Machine-learning estimates, not calculations

compound	method	remark	work of separation [J/m²]
MoSi2 (110) [I4/mmm] on top of BaSi2O5 (100) [Pnma]	surrogate r2SCAN+rVV10	this method failed a lab check: work of separation	0.46
Co2FeSi (110) [Fm-3m] on top of LaGaO3 (001) [Pnma]	surrogate r2SCAN+rVV10	this method failed a lab check: work of separation	1.79
Co(0001) on BaWO4(101) (scheelite structure)	surrogate r2SCAN+rVV10	this method failed a lab check: a work of adhesion's change between two substrates	0.55
PtGe (001) [Pnma] on top of PbClF (001) [P4/nmm]	surrogate r2SCAN+rVV10	this method failed a lab check: work of separation	0.34
LaBi (100) [Fm-3m] on top of CoSi2 (111) [Fm-3m]	surrogate r2SCAN+rVV10	-	1.58
Ti (10-10) [P63/mmc] on top of Cu2ZnSiS4 (010) [Pmn21]	surrogate r2SCAN+rVV10	this method failed a lab check: work of separation	2.18
AlN (11-20) [P63mc] on top of MoS2 (0001) [R3m]	surrogate r2SCAN+rVV10	-	0.44
SrSnO3 (010) [Pnma] on top of Ba2CaWO6 (001) [I4/m]	surrogate r2SCAN+rVV10	-	3.08
Cmc21 WP2(010) on I-42d SiO2(001)	surrogate r2SCAN+rVV10	this method failed a lab check: work of separation	1.28
La (001) on a LaAlO3 (10−14) substrate	surrogate r2SCAN+rVV10	this method failed a lab check: a work of adhesion's change between two substrates	1.52
C2/m Ni3Sn4(100) on Pm-3m Cu3Au(100)	surrogate r2SCAN+rVV10	-	2.93
I4/mcm W2B(211) on Fm-3m CaS(100)	surrogate r2SCAN+rVV10	this method failed a lab check: work of separation	1.43
TiB (001) [Pnma] on top of YCuO2 (11-22) [P63/mmc]	surrogate r2SCAN+rVV10	this method failed a lab check: work of separation	2.97
Ta2Ni (110) [I4/mcm] on top of K3P (0001) [P63/mmc]	surrogate r2SCAN+rVV10	this method failed a lab check: work of separation	0.99
K2PtCl4 (001) [P4/mmm] on top of Ca3SnO (100) [Pm-3m]	surrogate r2SCAN+rVV10	-	1.18
Sr (001) on a ZnO (10−10) substrate	surrogate r2SCAN+rVV10	this method failed a lab check: a work of adhesion's change between two substrates	1.42
Pd4Se (001) [P-421c] on top of TiO2 (112) [I41/amd]	surrogate r2SCAN+rVV10	this method failed a lab check: work of separation	1.08
MgB2 (0001) [P6/mmm] on top of Ti3O (10-11) [P-31c]	surrogate r2SCAN+rVV10	-	7.28
P4/mmm NbRu(101) on Fd-3m Pd13Te3(100)	surrogate r2SCAN+rVV10	-	3.83
Y2C (0001) [R-3m] on top of BaPbO3 (110) [Imma]	surrogate r2SCAN+rVV10	this method failed a lab check: work of separation	4.7
AlSb (110) [F-43m] on top of CdGeAs2 (101) [I-42d]	surrogate r2SCAN+rVV10	-	0.78
RuO2 (101) [P42/mnm] on top of ZrN (100) [Fm-3m]	surrogate r2SCAN+rVV10	-	3.11
Ta5Si3 (110) [I4/mcm] on top of SrSb2O6 (10-11) [P-31m]	surrogate r2SCAN+rVV10	this method failed a lab check: work of separation	3.18
Fm-3m Pb(100) on Pm-3m Pd3Sn(110)	surrogate r2SCAN+rVV10	-	2.4
LaS (100) [Fm-3m] on top of RbH (110) [Fm-3m]	surrogate r2SCAN+rVV10	this method failed a lab check: work of separation	0.54
ZnSe (110) [F-43m] on top of CuGaSe2 (101) [I-42d]	surrogate r2SCAN+rVV10	-	0.37
V3Ge (100) [Pm-3n] on top of MgWO4 (010) [P2/c]	surrogate r2SCAN+rVV10	this method failed a lab check: work of separation	1.73
TaN (10-11) [P-6m2] on top of Cd (10-10) [P63/mmc]	surrogate r2SCAN+rVV10	-	2.71
P63/mmc Ti2AlN(0001) on P63/mmc Sm(0001)	surrogate r2SCAN+rVV10	-	3.1
NbSi2 (10-10) [P6222] on top of Mo (110) [Im-3m]	surrogate r2SCAN+rVV10	-	4.23
P4/mmm TiAl(110) on C2/m Ni3Sn4(20-1)	surrogate r2SCAN+rVV10	-	2.66
PtGe (011) [Pnma] on top of AgInSe2 (101) [I-42d]	surrogate r2SCAN+rVV10	this method failed a lab check: work of separation	0.97